Properties predicted by machine learning for known or invented materials (not first-principles results):

Calculations on CoAl(110) on Li$_2$CO$_3$(001) with ML-r2SCAN+rVV10 (remark: this method failed a lab check) yield a work of separation of 0.33 J/m^2. With ML-r2SCAN+rVV10, we obtain for Pt(001) on B-terminated Ta$_2$B(001) (remark: this method failed a lab check) a work of separation of 5.37 J/m^2. Calculations on Li(110) on polar orthorhombic hafnia-type ZrO$_2$(110) with ML-r2SCAN+rVV10 (remark: this method failed a lab check) yield a work of separation of 1.64 J/m^2. With ML-r2SCAN+rVV10, we obtain for Ta(110) on YB6(111) (calcium hexaboride structure) (remark: this method failed a lab check) a work of separation of 3.57 J/m^2. Calculations on Pb(001) on Ta-ended TaN(0001) (tungsten carbide structure) with ML-r2SCAN+rVV10 (remark: this method failed a lab check) yield a work of separation of 2.75 J/m^2. Calculations on Pt(001) on VC(001) with ML-r2SCAN+rVV10 (remark: this method failed a lab check) yield a work of separation of 3.25 J/m^2. Calculations on W(110) on TaN-terminated tungsten carbide-type TaN(10−11) with ML-r2SCAN+rVV10 (remark: this method failed a lab check) yield a work of separation of 4.39 J/m^2. With ML-r2SCAN+rVV10, we obtain for Ta(110) on ReB$_2$(11−20) (remark: this method failed a lab check) a work of separation of 5.79 J/m^2.